Estimates, from a fitted model

# ML-estimated highest phonon frequency [cm⁻¹]; ML-estimated coefficient of thermal conductivity [W/(m K)]; ML-estimated Young's modulus [GPa]
Ge<sub>0.91</sub>Sn<sub>0.09</sub> 290, 7.0, 100
OC<sub>6</sub> 1900, 36.7, 140
Fe<sub>3</sub>Ge<sub>2</sub>Te<sub>6</sub> 280, 1.71, 41
Y<sub>4</sub>GeSe<sub>3</sub> 210, 19.3, 110
Sr<sub>2</sub>Zn<sub>0.99</sub>Cu<sub>0.01</sub>MoO<sub>6</sub> 820, 2.64, 130
potassium iron arsenide (KFeAs) 290, 4.98, 52
Li2Mg(WO4)2 910, 2.46, 130
Ni0.8Zn0.2Sb2O6 820, 14.1, 240
hafnium aluminum selenide (HfAlSe<sub>3</sub>) 380, 3.47, 62
samarium yttrium manganese oxide (Sm<sub>0.95</sub>Y<sub>0.05</sub>MnO<sub>3</sub>) 620, 2.61, 170
MoRhF9 800, 1.53, 37
cerium vanadium arsenide (CeVAs<sub>3</sub>) 280, 3.00, 120
RbBa<sub>6</sub>Ti<sub>2</sub>IO<sub>14</sub> 760, 0.92, 100
GdFe<sub>3</sub>(CoO<sub>3</sub>)<sub>4</sub> 670, 6.1, 250
ZrBr<sub>0.8</sub>Cl<sub>0.2</sub> 290, 2.04, 63
B<sub>5</sub>C<sub>3</sub>N 1300, 41.6, 460